Compound & Space group & Method & Remark & Result \\
\hline
interface of PbHf$_{0.5}$Ti$_{0.5}$O$_3$ with SrSnO$_3$, coherently strained to (001)-oriented SrHfO$_3$ & - & an ML model of a dielectric-dependent hybrid with spin–orbit coupling & this method failed a lab check & barrier height for electrons going from PbHf$_{0.5}$Ti$_{0.5}$O$_3$ to SrSnO$_3$ -0.55 eV \\
SnNi$_6$Cr(0001) slab & No. 187 & ML-r2SCAN & - & work function φ 4.76 eV \\